Surrogate-model predictions

wurtzite GaN (P63mc), Cl at an interstitial site adjacent to the Li_i defect
functional: surrogate HSE06
binding energy (positive if they attract) (Cl_i(-1) + Li_i(+1) → Cl_i–Li_i(0)): 0.92 eV

monoclinic HfO2, interstitial K beside substitutional Be on the Hf sublattice
functional: estimated HSE06
remark: shallow levels aren't counted
transition level above valence band (+2/+1): 0.42 eV

anatase TiO2, vacant O site with one La atom in place of a host Ti atom as its nearest neighbour
functional: surrogate HSE06
complex binding energy, La_Ti(-1) + v_O(+2) → La_Ti–v_O(+1): 0.36 eV

4H-SiC, Sr on Si's site next to interstitial H
functional: surrogate HSE06
charge-neutral pair binding energy: 3.32 eV

Hf0.5Zr0.5O2 in hafnia's polar orthorhombic form, with Hf and Zr in alternate (001) planes, first-neighbour pair formed by Li substituting for Hf and interstitial Hf
functional: estimated HSE06
defect-pair binding energy for Li_Hf(-3) + Hf_i(+2) → Li_Hf–Hf_i(-1): 2.29 eV

germanium, Ca on Ge's site next to In on Ge's site
functional: ML-HSE06
remark: shallow levels aren't counted
transition level above valence band (0/-1): 0.2 eV

GaAs (F-43m), -1 state of Cl(As) diffusing via V(As), zinc-blende
functional: estimated r2SCAN
rate-limiting migration barrier: 2.76 eV

beta-Ga2O3 (C2/m), complex of a Li interstitial and an extra, interstitial Na atom
functional: ML-predicted HSE06
binding energy in the neutral charge state: -0.19 eV

α-quartz SiO2, extra, interstitial F atom beside a Cu atom at an interstitial site
functional: ML-HSE06
pair binding energy at total charge +1: 1.93 eV

baddeleyite (ZrO2), nearest-neighbor pair of an extra, interstitial Fe atom and Ag in place of one Zr atom
functional: estimated HSE06
remark: shallow levels aren't counted
ε(-2/-3) − E_V: 4.47 eV

corundum (Al2O3), Sr_Al-V_Al pair
functional: ML-estimated HSE06
remark: shallow levels aren't counted
-3/-4 level relative to the VBM: 2.89 eV

wurtzite ZnO, Al on the Zn site paired with a Zn atom at an interstitial site
functional: estimated HSE06
binding energy (positive if they attract) (Al_Zn(+1) + Zn_i(+2) → Al_Zn–Zn_i(+3)): -1.08 eV